Estimates for ideal, clean interfaces

When a cubic Ag (110)/orthorhombic TiSi (001) stack is calculated with surrogate r2SCAN+rVV10, the separation work is 2.13 J m-2.
When a rhombohedral Bi (0001)/cubic HfN (100) stack is calculated with surrogate r2SCAN+rVV10, the separation work is 0.96 J m-2.